| Crystal | Symmetry | System | Theory | Formation energy of a pair of neighbouring anti-site defects [eV] |
|---|---|---|---|---|
| MnVS3 | P21/m, No. 11 | Mn and V on each other's sites, charge: 0 | ML-DFT-r2SCAN | 0.24 |
| CuMg2MoO6 | P21/c, No. 14 | Cu and Mg on each other's sites, charge: 0 | ML-DFT-r2SCAN | 0.27 |
| Mg3CrO4 | Cmmm | Mg and Cr on each other's sites, charge: 0 | ML-r2SCAN+U | -0.09 |
| Li3HoP2 | P-3m1 | Ho and Li on each other's sites, charge: 0 | ML-DFT-r2SCAN | 1.89 |
| MgBe8P6 | P2/m, No. 10 | P and Mg on each other's sites, charge: 0 | ML-r2SCAN+rVV10 | 4.39 |
| Ge2SeO | R3m, No. 160 | O and Se on each other's sites, charge: 0 | ML-r2SCAN+rVV10 | 1.17 |
| Nd2Cd6S9 | P31m | S and Cd on each other's sites, charge: 0 | ML-r2SCAN+rVV10 | 3.74 |
| Y5Ru2O12 | C2/m, No. 12 | Y and Ru on each other's sites, charge: 0 | ML-DFT-r2SCAN | 2.93 |
| TiTa3Mo4 | P4/mmm | Ta and Mo on each other's sites, charge: 0 | ML-DFT-r2SCAN | -0.08 |
| LaAgIn | Pnma, No. 62 | Ag and In on each other's sites, charge: 0 | ML-DFT-r2SCAN | 0.15 |
| CaZn(SeO3)2 | P212121, No. 19 | Ca and Zn on each other's sites, charge: 0 | ML-DFT-r2SCAN | 1.26 |
| U3Ni9Ge7Sb | Pm, No. 6 | Ge and Ni on each other's sites, charge: 0 | ML-DFT-r2SCAN | 1.23 |
| La5Ni2Sn | I4/mcm, No. 140 | Sn and La on each other's sites, charge: 0 | ML-DFT-r2SCAN | 1.66 |
| BaZnAs2O5 | Cmcm, No. 63 | Zn and Ba on each other's sites, charge: 0 | ML-DFT-r2SCAN | 2.84 |
| Hf5CoSb3 | P63/mcm | Co and Sb on each other's sites, charge: 0 | ML-DFT-r2SCAN | 2.00 |
| SrRh6SbAs3 | P-6m2 | Sb and As on each other's sites, charge: 0 | ML-DFT-r2SCAN | 0.12 |
| Al11Si5 | Pm-3m, No. 221 | Al and Si on each other's sites, charge: 0 | ML-DFT-r2SCAN | 0.04 |
| TiSi2 | P6/mmm | Si and Ti on each other's sites, charge: 0 | ML-DFT-r2SCAN | 3.67 |
| LaAuAl | P-62m, No. 189 | Au and Al on each other's sites, charge: 0 | ML-DFT-r2SCAN | 0.63 |
| K3Li6Nb4BiO13 | P4mm | Li and K on each other's sites, charge: 0 | ML-DFT-r2SCAN | 1.23 |
| K3CdZn2F9 | P-3m1, No. 164 | K and Zn on each other's sites, charge: 0 | ML-r2SCAN+rVV10 | 2.64 |
| YPt4Au4 | P63/mmc, No. 194 | Au and Y on each other's sites, charge: 0 | ML-DFT-r2SCAN | 1.45 |
| Bi3FeO7 | P21 | Bi and Fe on each other's sites, charge: 0 | ML-r2SCAN+U | 0.03 |
| RbMg4P3 | R-3m, No. 166 | P and Rb on each other's sites, charge: 0 | ML-r2SCAN+rVV10 | 4.80 |
| NiCr7O12 | R3c, No. 161 | Cr and Ni on each other's sites, charge: 0 | ML-r2SCAN+U | 0.89 |
| Nb3Al2N | P4132, No. 213 | Al and Nb on each other's sites, charge: 0 | ML-DFT-r2SCAN | 2.57 |
| zirconium monosilicide | Pnma, No. 62 | Zr and Si on each other's sites, charge: 0 | ML-DFT-r2SCAN | 5.67 |
| La4InRu | F-43m, No. 216 | La and In on each other's sites, charge: 0 | ML-DFT-r2SCAN | 1.01 |
| Fe6Si5 | Ibam, No. 72 | Si and Fe on each other's sites, charge: 0 | ML-DFT-r2SCAN | 1.81 |
| ZrScTa6Co4Ir4 | P1, No. 1 | Sc and Ta on each other's sites, charge: 0 | ML-DFT-r2SCAN | -0.22 |
| Li4Ta5V3Se15O6 | P-6m2, No. 187 | Ta and V on each other's sites, charge: 0 | ML-DFT-r2SCAN | 0.00 |
| CrNb4O8 | P63/mmc, No. 194 | Cr and Nb on each other's sites, charge: 0 | ML-DFT-r2SCAN | 1.99 |